Estimates for ideal, clean interfaces

* GdScO3(100)/LaCrO3(100): surrogate r2SCAN+rVV10 work of separation 3.36 J/m²
* interface between Ca(111) and ZrO2(101) (tetragonal zirconia type): surrogate r2SCAN+rVV10 (remark: this method failed a lab check: a work of adhesion's change between two substrates) work of separation 1.07 J/m²
* Nb2B3(010)/ScTaO4(010): surrogate r2SCAN+rVV10 (remark: this method failed a lab check: work of separation) work of separation 1.85 J/m²
* Co2MnGa(111)/CaMg2Sb2(0001): surrogate r2SCAN+rVV10 (remark: this method failed a lab check: work of separation) work of separation 2.18 J/m²
* I4/mmm In(101) on P4mm PbTiO3(100): surrogate r2SCAN+rVV10 (remark: this method failed a lab check: work of separation) work of separation 0.65 J/m²
* Rh(110)/Ag2O3(010): surrogate r2SCAN+rVV10 (remark: this method failed a lab check: work of separation) work of separation 4.28 J/m²
* Fm-3m Pd(111) on Im-3m Mo(110): surrogate r2SCAN+rVV10 work of separation 5.11 J/m²
* HoS(100)/ScRh3(100): surrogate r2SCAN+rVV10 work of separation 3.09 J/m²
* MoP(10-11)/PtSe2(0001): surrogate r2SCAN+rVV10 work of separation 1.31 J/m²
* MgBe2N2(0001)/CaNb2O4(010): surrogate r2SCAN+rVV10 work of separation 0.62 J/m²
* Cu6Sn5(100)/BeSe(110): surrogate r2SCAN+rVV10 (remark: this method failed a lab check: work of separation) work of separation 0.69 J/m²
* Li2AgSb(100)/Ca2Ge(100): surrogate r2SCAN+rVV10 work of separation 1.44 J/m²
* P63/mmc Ti2AlN(0001) on P6/mmm TaB2(0001): surrogate r2SCAN+rVV10 work of separation 7.23 J/m²
* ZrW2(100)/SrO(100): surrogate r2SCAN+rVV10 (remark: this method failed a lab check: work of separation) work of separation 1.73 J/m²
* P4mm PbTiO3(210) on F-43m CdSe(100): surrogate r2SCAN+rVV10 work of separation 0.76 J/m²
* Fd-3m SrPd2(110) on Cmce BaSiN2(010): surrogate r2SCAN+rVV10 (remark: this method failed a lab check: work of separation) work of separation 1.34 J/m²
* Ti2O(01-11)/Pb(111): surrogate r2SCAN+rVV10 work of separation 1.72 J/m²
* Co2B(101)/Pt(111): surrogate r2SCAN+rVV10 work of separation 4.62 J/m²
* LiNbO2(0001)/CaNb2O6(100): surrogate r2SCAN+rVV10 work of separation 2.31 J/m²
* ZrSi(010)/PdCu3(100): surrogate r2SCAN+rVV10 work of separation 4.12 J/m²
* Ni(111)/Cu2HgSiTe4(001): surrogate r2SCAN+rVV10 (remark: this method failed a lab check: work of separation) work of separation 1.74 J/m²
* MgI2(0001)/TbN(100): surrogate r2SCAN+rVV10 work of separation 0.26 J/m²
* ScAlN2(100) [wurtzite (11-20)]/Ca2SnO4(010): surrogate r2SCAN+rVV10 work of separation 1.72 J/m²
* Y2C(0001)/FePt(101): surrogate r2SCAN+rVV10 work of separation 3.48 J/m²
* Cd(0001)/ThN(100): surrogate r2SCAN+rVV10 work of separation 1.51 J/m²
* PaIr3(110)/TiN(100): surrogate r2SCAN+rVV10 work of separation 3.22 J/m²
* Fm-3m Co2MnGa(110) on Im-3m Nb(100): surrogate r2SCAN+rVV10 work of separation 4.2 J/m²
* CdF2(110)/TiO2(100) (P42/mnm): surrogate r2SCAN+rVV10 work of separation 0.81 J/m²
* BaAg5(11-21)/Bi2Ru2O7(100): surrogate r2SCAN+rVV10 work of separation 1.94 J/m²
* P-6m2 ZrTe(10-10) on Fm-3m YH2(111): surrogate r2SCAN+rVV10 work of separation 0.98 J/m²
* interface between Zr(0001) and cuprite-structured Cu2O(111): surrogate r2SCAN+rVV10 (remark: this method failed a lab check: a work of adhesion's change between two substrates) work of separation 4.49 J/m²
* P6/mmm LaCu2(10-11) on Pnma NiGe(001): surrogate r2SCAN+rVV10 work of separation 2.49 J/m²